Machine-learning estimates, not calculations

Ti5Si4(001)/Al(111) was studied in ML-estimated r²SCAN+rVV10, where its W_sep equals 2.86 J/m^2.
CuAu3(111)/LiBr(110) was studied in ML-estimated r²SCAN+rVV10 (remark: this method failed a lab check: work of separation), where its W_sep equals 0.43 J/m^2.
Ta4AlC3(0001)/Ge2ON2(110) was studied in ML-estimated r²SCAN+rVV10 (remark: this method failed a lab check: work of separation), where its W_sep equals 2.98 J/m^2.
HoRh(100)/Nb2AlC(0001) was studied in ML-estimated r²SCAN+rVV10, where its W_sep equals 4.59 J/m^2.